ML-r²SCAN+rVV10 with HSE06 band edges gives the L12 Ni<sub>3</sub>Si (100)/monoclinic PbTi<sub>3</sub>O<sub>7</sub> (001) contact (remark: this method failed a lab check) an electron barrier of 0.91 eV.

ML-r²SCAN with HSE06 band edges predicts that a missing lutetium atom in LuAl3As4 (P-43m, No. 215) (under the most favorable growth conditions for the defect) (remark: further charges may be stable) has a formation energy with Fermi level in mid gap of 2.32 eV.

ML-HSE06 on a learned potential's paths predicts that interstitial phosphorus (P<sub>i</sub>) diffusion in GaLi<sub>3</sub>P<sub>2</sub> (Cmce, no. 64) (path: the easiest) has a migration barrier of 0.68 eV.

ML-r²SCAN+rVV10 gives GaC<sub>3</sub>NH<sub>8</sub>Cl<sub>2</sub> (P-1, no. 2) a mean electron effective mass of 0.99 electron masses.

ML-r2SCAN gives a-Fe<sub>71</sub>Ni<sub>15</sub>B<sub>10</sub>P<sub>4</sub> (remark: a learned potential made the glass) a density of 7.57 g/cm³.

ML-r²SCAN with HSE06 band edges gives a magnesium dopant on a copper site in CdCu<sub>2</sub>GeSe<sub>2</sub>S<sub>2</sub> (Fmm2, no. 42) (remark: further charges may be stable) a transition level above valence band (+1/0) of 1.21 eV.

an ML model of a dielectric-dependent hybrid + spin-orbit coupling gives the Y<sub>0.5</sub>Bi<sub>0.5</sub>Ga<sub>0.25</sub>Lu<sub>0.75</sub>O<sub>3</sub>/CaZrO<sub>3</sub> interface, coherently strained to (001)-oriented KTa<sub>0.25</sub>Sb<sub>0.75</sub>O<sub>3</sub> (remark: this method failed a lab check) a hole barrier from the first layer into the second of 1.58 eV.

ML-r²SCAN+D3 predicts that non-crystalline Si<sub>24</sub>Sb<sub>9</sub>Te<sub>9</sub>S<sub>58</sub> (remark: a learned potential made the glass) has a formation energy of -0.47 eV/atom.